compound & symmetry & system & theory & remark & result \\
\hline
Mg2HgZnS4 & Pmn21 & - & ML-r2SCAN+rVV10 & - & hole effective mass 1.34 m_0 \\
trigonal CoGa35N36 & P3m1 & - & ML-DFT-HSE06 & - & predicted energy gap 2.24 eV \\
Na7ThCu17Sn7W7 & F-43m & - & ML-DFT-r2SCAN & - & unscreened plasma frequency 1.87 eV \\
tetragonal CsIr4Al3Sn & P4/nmm & - & ML-r2SCAN+rVV10 & - & predicted energy gap 0.00 eV \\
monoclinic NaTlBeF4 & P2_1/m & - & ML-r2SCAN+rVV10 & - & predicted energy gap 5.13 eV \\
orthorhombic Y2Ni2In & Cmmm & - & ML-DFT-r2SCAN & - & enthalpy of formation -0.53 eV atom⁻¹ \\
interface of InSb0.1875As0.8125 with Ga0.25Al0.75Sb, strained to InAs0.5P0.5 (001) & - & - & ML-HSE06 + spin-orbit coupling & this method failed a lab check & conduction-band offset (second layer minus the first layer) 1.18 eV \\
tetragonal CsBa2As2O6(BO3) & P-42_1m & - & ML-DFT-r2SCAN & - & bulk modulus B 52 GPa \\
matlockite-type BaHCl (001) deposited on cubic SrS (100) & - & - & ML-r2SCAN+rVV10 with HSE06 band edges & - & valence-band offset (film minus the substrate) -0.68 eV \\
tetragonal SrCuAuP & P4/nmm & - & ML-r2SCAN, from the Fermi surface & - & direction-averaged plasma frequency 4.64 eV \\
K4PbF6 & R-3c & (01-12) surface & ML-DFT-r2SCAN & - & valence band maximum below the vacuum level 5.14 eV \\
amorphous SiO2/HfO2 interface modified by an oxide layer of 75 at.% P and 25 at.% B on a cation basis & - & - & ML-DFT-r2SCAN & a learned potential made the glass; this method failed a lab check; the HfO2 is largely crystalline & threshold voltage shift -0.428 V \\
BaSn2Sb2 & Pnma & - & ML-DFT-r2SCAN & - & shear elastic modulus 16.8 GPa \\
orthorhombic TaNb6Au & Amm2 & - & ML-DFT-r2SCAN & - & predicted energy gap 0.00 eV \\
body-centered cubic Nb (100) contact to tetragonal GeO2 (100) & - & - & ML-r2SCAN+rVV10 with HSE06 band edges & this method failed a lab check & barrier height ΦBn -0.09 eV \\
cubic MnZn2CrF9(1 0 0) & P-43m & - & ML-r2SCAN+U & - & valence band maximum below the vacuum level 7.10 eV \\
monoclinic Hf2Zn2InFe & Cc & - & ML-DFT-r2SCAN & - & predicted energy gap 0.00 eV \\
GdCo4Ag & P-1 & (-111) surface & ML-DFT-r2SCAN & - & surface energy per unit area 1.57 J/m2 \\
tetragonal NbPd3 (001)/trigonal HfTe2 (0001) stack & - & - & ML-r2SCAN+rVV10 & this method failed a lab check & ideal work of separation (W_sep) 1.48 J/m2 \\
cubic MnS (100)/rhombohedral InSe (0001) stack & - & - & ML-r2SCAN+rVV10 & this method failed a lab check & ideal work of separation (W_sep) 0.32 J/m2 \\
rhombohedral BiCu2AsSe4(11-20) & R3 & - & ML-r2SCAN+D4 & - & surface energy per unit area 0.39 J/m2 \\
triclinic Sr2RuC18H18Br2Cl4 & P-1 & - & ML-r2SCAN+rVV10 & - & predicted energy gap 1.76 eV \\
orthorhombic CdMg4Te4S & Imm2 & temp. 300 K & ML-r2SCAN+rVV10 & - & kL (no isotope scattering) 5.3 W m-1 K-1 \\
CdGeN2 & I-42d & temperature: 300 & ML-DFT-r2SCAN & - & average LTC at room temperature excluding isotope scattering, from r2SCAN Boltzmann transport calculations 29.0 W m-1 K-1 \\
trigonal CaRuTaO6 & P312 & - & ML-DFT-r2SCAN & - & effective mass of electrons 6.9 m_0 \\
Hg0.0625Zn0.375Cd0.5625S0.1875Se0.8125/Al0.6875Ga0.3125Sb on InP(001) & - & - & ML-HSE06 + spin-orbit coupling & this method failed a lab check & conduction-band offset (second layer minus the first layer) 0.89 eV \\
Hf2Ga on BP(001) & - & - & ML-r2SCAN with HSE06 band edges & this method failed a lab check & barrier height ΦBn 0.90 eV \\
trigonal Sr2CdS3 & P-3m1 & - & ML-r2SCAN+rVV10 & - & enthalpy of formation -1.89 eV atom⁻¹ \\
crystalline Zr3Mo in contact with a-HfO2 & - & - & ML-DFT-r2SCAN & a learned potential made the glass; this method failed a lab check & EWF 3.55 eV \\
monoclinic SmMn10Sb2P3 & Pm & - & ML-DFT-r2SCAN & - & unscreened plasma frequency ωp from the r²SCAN functional 1.48 eV \\
triclinic NaAl3(H2AsO3)6(HAsO3)2 & P-1 & - & ML-DFT-r2SCAN & - & bulk modulus B 29.3 GPa \\
interface of Al0.375Ga0.625As0.5625Sb0.4375 with InP, strained to InP (001) & - & - & ML-HSE06 + spin-orbit coupling & this method failed a lab check & valence-band offset (first layer minus the second layer) 0.65 eV \\